Output of a DFT surrogate for materials that may not exist (not first-principles results).

NaSrN (space group Pnma), (100) surface by ML-r2SCAN → surface energy per unit area 0.57 J/m²
GeBi₄Te₇ (space group No. 164), vacancy-mediated Ge self-diffusion, ion charge: 2, path: the easiest by ML-r²SCAN+rVV10 on a learned potential's paths → diffusion barrier 1.73 eV
Sr6B6IrRh2O18 (space group P31) by ML-HSE06 → ε_inf 3.66
Co3Ir on amorphous ZrO2 with 4.5 O/nm² between them by ML-r2SCAN (remark: a learned potential made the glass; this method failed a lab check) → effective work function 5.02 eV
Sr3PdZn8 (space group R3m) by ML-r2SCAN → modulus of elasticity in shear 21.6 GPa
glassy ZnSbS (atomic ratio Zn:Sb:S = 2:51:47) by ML-r²SCAN+rVV10 (remark: a learned potential made the glass) → formation energy -0.13 eV per atom
Y3W on amorphous HfSiO4 by ML-r2SCAN (remark: a learned potential made the glass; this method failed a lab check) → effective work function 3.70 eV
Pnma LaYO3(001) on Cc Cu2GeSe3(010) by ML-r²SCAN+rVV10 with HSE06 band edges → valence band step from Cu₂GeSe₃ to LaYO₃ -2.35 eV
RaMnO₂ (space group No. 152) by ML-HSE06 → ε_inf 4.01
film of AgMg(110) on B-terminated MoB₂(0001) by ML-r²SCAN+rVV10 (remark: this method failed a lab check) → separation work 2.58 J/m²
VMoTe₄ (space group No. 187) by ML-r2SCAN → average lattice thermal conductivity κ_L at 300 K without isotope scattering (Boltzmann transport equation, r2SCAN) 14.6 W/(m·K)
BiYO3/BaSnO3 on BaHf0.5Sn0.5O3(001) by an ML model of a dielectric-dependent hybrid+SOC (remark: this method failed a lab check) → valence band step from BaSnO₃ to BiYO₃ 1.41 eV
Cd₃TeSeS (01-13) (space group No. 156) by ML-r²SCAN+rVV10 → surface energy per unit area 0.44 J/m²
ZrCd (space group No. 123) by ML-r2SCAN → predicted band-gap energy 0.00 eV
In0.1875Al0.0625Ga0.75As/AlAs0.0625Sb0.9375 on GaAs(001) by ML-HSE06+SOC (remark: this method failed a lab check) → valence band step from AlAs₀.₀₆₂₅Sb₀.₉₃₇₅ to In₀.₁₈₇₅Al₀.₀₆₂₅Ga₀.₇₅As -0.64 eV
cubic CsF(100) grown on cubic RbCl(110) by ML-r²SCAN+rVV10 with HSE06 band edges → valence band step from RbCl to CsF -0.61 eV